Machine-learning estimates, not calculations

| Crystal | Theory | Remark | Work of separation W_sep [J/m2] |
|---|---|---|---|
| rhombohedral PdCoO2(0001) on a rock-salt GdSb(100) substrate | estimated r2SCAN+rVV10 | - | 3.49 |
| fluorite-type PtIn2(110) on a cubic SrO(100) substrate | estimated r2SCAN+rVV10 | this method failed a lab check: work of separation | 0.68 |
| hexagonal HfB2(10-11) on a rhombohedral RbLaS2(10-14) substrate | estimated r2SCAN+rVV10 | this method failed a lab check: work of separation | 1.33 |
| cubic ZrRh3(111) on a trigonal SrMg2N2(0001) substrate | estimated r2SCAN+rVV10 | this method failed a lab check: work of separation | 1.86 |
| hexagonal YGa2(10-11) on a monoclinic Pd7Se2(10-1) substrate | estimated r2SCAN+rVV10 | - | 2.98 |
| hexagonal WN(0001) on a C15 PrMg2(111) substrate | estimated r2SCAN+rVV10 | - | 4.28 |
| cubic Ba3SnO(110) on a rhombohedral LaCuO3(10-14) substrate | estimated r2SCAN+rVV10 | - | 1.82 |
| Pb(111)/ZnAl2O4(001) (spinel type) interface | estimated r2SCAN+rVV10 | this method failed a lab check: a work of adhesion's change between two substrates | 0.45 |
| TiN(001) on MgGa2O4(001) (spinel structure) | estimated r2SCAN+rVV10 | this method failed a lab check: a work of adhesion's change between two substrates | 2.12 |
| tetragonal ZnSiAs2(100) on a cubic ZnS(100) substrate | estimated r2SCAN+rVV10 | - | 0.63 |
| hexagonal CuS(0001) on a fcc Pt(111) substrate | estimated r2SCAN+rVV10 | - | 2.31 |
| hcp Os(10-11) on a chalcopyrite CaGeN2(110) substrate | estimated r2SCAN+rVV10 | this method failed a lab check: work of separation | 2.64 |